Output of a DFT surrogate for materials that may not exist

Formula & Space group & Method & Predicted absorption onset energy minus bandgap [eV] \\
\hline
Hf2Ta6O19 & P6_3/mcm & ML-r2SCAN shifted to the HSE06 gap & 0.27 \\
Rb2GaYO4 & I-4 & ML-r2SCAN shifted to the HSE06 gap & 0.22 \\
RbLiCdSe2 & I-4m2 & ML-r2SCAN+rVV10 shifted to the HSE06 gap & 0.05 \\
Tl2GeBe2F8 & R-3m & ML-r2SCAN+rVV10 shifted to the HSE06 gap & 0.10 \\
Cu2YSbSe4 & P2/m & ML-r2SCAN+rVV10 shifted to the HSE06 gap & 0.78 \\
NiLa2SnO6 & R-3 & ML-r2SCAN shifted to the HSE06 gap & 0.30 \\
CdGa4Sb4S & I-4 & ML-r2SCAN shifted to the HSE06 gap & 0.08 \\
SrCaReSnO6 & F-43m & ML-r2SCAN shifted to the HSE06 gap & 0.84 \\
MoN2F5 & Immm & ML-r2SCAN+U+rVV10 shifted to the HSE06 gap & 0.54 \\
ordered K2.25Na0.75YBi2Te6 & C2/c & ML-r2SCAN shifted to the HSE06 gap & 0.27 \\
ordered Rb0.5K0.5HCl2 & I422 & ML-r2SCAN+rVV10 shifted to the HSE06 gap & 0.08 \\
K3BiSe3 & C2/m & ML-r2SCAN+rVV10 shifted to the HSE06 gap & 0.10 \\